CuPd9W2 (space group P4/mmm)
functional: ML-r2SCAN
wavelength (dip in reflectance): 504 nm

GeHf5In3Si4Ti15 (space group P-4)
functional: ML-r2SCAN
wavelength (dip in reflectance): 457 nm

TaTe8Ti4 (space group C2/m)
functional: ML-r2SCAN
wavelength (dip in reflectance): 529 nm

CaIn2Au2Ga2 (space group R-3m)
functional: ML-r2SCAN
wavelength (dip in reflectance): 507 nm

Dy22Rh3S38Y9 (space group P-3m1)
functional: ML-r2SCAN
wavelength (dip in reflectance): 515 nm

CaLa4S5 (space group C2/m)
functional: ML-r2SCAN
wavelength (dip in reflectance): 443 nm

IrMg3Rh2Ti3 (space group P-62m)
functional: ML-r2SCAN
wavelength (dip in reflectance): 471 nm

AgCHf2 (space group P4/mmm)
functional: ML-r2SCAN
wavelength (dip in reflectance): 426 nm

HfZr3Pt4 (space group Pm)
functional: ML-r2SCAN
wavelength (dip in reflectance): 485 nm

Ti2SrPtCu2Zn2 (space group P-4m2)
functional: ML-r2SCAN
wavelength (dip in reflectance): 424 nm

Ti9AlGa3Si3N20 (space group P63/mmc)
functional: ML-r2SCAN
wavelength (dip in reflectance): 549 nm

Y5AsTe5 (space group C2/m)
functional: ML-r²SCAN+rVV10
wavelength (dip in reflectance): 716 nm